Estimates, from a fitted model

For each compound: ML-estimated bulk modulus B [GPa]; ML-estimated shear modulus [GPa]; ML-estimated volume per atom [Å³]; ML-estimated thermal conductivity κ [W/(cm K)]
As2Ce = 73 46 23 0.022
SrMgV2O7 = 67 37 13.2 0.021
B4Sc = 197 150 9.2 0.56
C2CrNi = 215 110 8.8 0.18
Cu6Er2Bi0.8Al3.2O15 (C2, #5) = 123 54 11.8 0.024
Fe3Ga2Ge3 = 126 65 14.1 0.027
CeMn2 = 68 32 18.2 0.055
NSc2Zn = 119 65 15.4 0.22
Al2F9In = 27.3 44 12.2 0.060
Ag3O11Ru4Ti3 = 177 57 11.4 0.023
Ge12NdRu4 = 133 68 17.2 0.031
CoOSbSm = 98 47 18.1 0.078
Mg(BrO3)2 = 21.3 17 14.6 0.022
Co2HfO5 = 204 90 10.3 0.061
Pd0.3Ir0.7 = 295 150 14.2 1.1
F3KSr = 43.7 23 18.8 0.032